A fitted model's guesses for possibly hypothetical materials (not first-principles results)

1. Yb2Te4O11 [C2/c], (010) surface plane: ML-DFT (r2SCAN) ionization potential 6.11 eV